Properties predicted by machine learning for possibly hypothetical materials (not first-principles results)

ML-r2SCAN+rVV10 predicts that monoclinic intermetallic MgGaBi (space group C2/m) has an imaginary part of the interband dielectric function at 2 eV of 30.3.